Estimated by a model fitted to DFT

surrogate r2SCAN+rVV10 predicts that P63/mmc V2AlC(0001) on P-62m Pd2Si(11-21) has a W_sep of 4.5 J/m2.
surrogate r2SCAN+rVV10 predicts that Nb₂O₅(110) with an Au(001) overlayer (remark: this method failed a lab check: a work of adhesion's change between two substrates) has a W_sep of 0.69 J/m2.
surrogate r2SCAN+rVV10 predicts that a film of WC(101̄0) on Ti₃AlC(110) has a W_sep of 5.35 J/m2.
surrogate r2SCAN+rVV10 predicts that a film of Fe₃Si(111) on WN(0001) has a W_sep of 5.4 J/m2.
surrogate r2SCAN+rVV10 predicts that P63/mmc VP(10-10) on P4/nmm SrTiN2(001) (remark: this method failed a lab check: work of separation) has a W_sep of 0.68 J/m2.
surrogate r2SCAN+rVV10 predicts that a film of K₂MgH₄(001) on MgO(100) has a W_sep of 0.37 J/m2.
surrogate r2SCAN+rVV10 predicts that P4mm PbTiO3(100) on F-43m BeTe(100) has a W_sep of 2.01 J/m2.
surrogate r2SCAN+rVV10 gives AgMg(110) on ZnAl2O4(001) (spinel structure) (remark: this method failed a lab check: a work of adhesion's change between two substrates) a W_sep of 1.35 J/m2.
surrogate r2SCAN+rVV10 predicts that a film of Al(100) on MnSb(101̄1) has a W_sep of 1.95 J/m2.
surrogate r2SCAN+rVV10 predicts that a film of Ti₂InN(0001) on NdS₂(100) (remark: this method failed a lab check: work of separation) has a W_sep of 2.61 J/m2.
surrogate r2SCAN+rVV10 predicts that a film of SiO₂(110) [I4̄2d] on BaGeF₆(101̄0) has a W_sep of 1.3 J/m2.
surrogate r2SCAN+rVV10 predicts that Fm-3m Ag(110) on I4/mmm La2BiO2(103) has a W_sep of 1.13 J/m2.